- Rb2ThBr6 (space group P21/c): ML-r²SCAN+rVV10 predicted band gap 4.51 eV
- Al2 Ba2 N1 (space group No. 12): ML-DFT-r2SCAN predicted band gap 0.00 eV